## amorphous Al₂O₃–PbO–TiO₂ (41.8 mol% Al₂O₃, 32.6 mol% PbO, 25.5 mol% TiO₂)
ML-r²SCAN results
remark: a learned potential made the glass
zero-frequency dielectric constant: 13.9